Estimated by a model fitted to DFT

| formula | space group | system | functional | remark | result |
|---|---|---|---|---|---|
| 4H-SiC | P63mc | Si_C-Fe_i complex | estimated HSE06 | shallow levels aren't counted | +2/+1 level below the conduction band minimum 2.15 eV |
| zinc-blende InP | - | N at a P site paired with Ti in place of one In atom | surrogate HSE06 | shallow levels aren't counted | transition level below conduction band (+1/0) 0.54 eV |
| hexagonal La2O3 | P-3m1 | 1NN complex of the Ge_La substitutional defect with Te on the O sublattice | ML-estimated HSE06 | shallow levels aren't counted | transition level below conduction band (+7/+5) 4.69 eV |
| α-quartz SiO2 | - | extra Be atom between lattice sites and Hf on the Si sublattice side by side | ML-predicted HSE06 | shallow levels aren't counted | 0/-1 level below the conduction band minimum 0.03 eV |